ML-r2SCAN+U predicts that Mn7CdSi4Sn4O24 in Imma has a formation energy of -2.3 eV per atom.
ML-r2SCAN meta-GGA gives MgHfZr2N4 in P63/mmc, hexagonal a formation energy of -1.8 eV per atom.
ML-vdW-DF-cx gives Bi2SnSe4 in R-3m, rhombohedral a formation energy of -0.4 eV per atom.
ML-r2SCAN meta-GGA gives ZrNb3P2C2 in P3m1, trigonal a formation energy of -1.0 eV per atom.
ML-r2SCAN+rVV10 gives LuInBr6 in C2, monoclinic a formation energy of -1.5 eV per atom.
ML-r2SCAN meta-GGA predicts that ZrMn3Be6Nb4Al2 in R-3m has a formation energy of -0.2 eV per atom.
ML-r2SCAN+rVV10 predicts that CuTi2S4 in R-3m has a formation energy of -1.3 eV per atom.
ML-r2SCAN meta-GGA gives SrYb3 in I-4m2 a formation energy of 0.0 eV per atom.